Estimates for ideal, clean interfaces

Formula	Theory	Separation work [J/m^2]
tetragonal Mo₂B(001) grown on tetragonal NbAs(001)	surrogate r2SCAN+rVV10	5.08
orthorhombic Cu₃Al(021) grown on orthorhombic NiB(010)	surrogate r2SCAN+rVV10	2.82
hexagonal Co(0001) grown on tetragonal CoGa₃(100)	surrogate r2SCAN+rVV10	3.09
Pnnm OsSb2(101) on F-43m CdTe(100)	surrogate r2SCAN+rVV10	0.86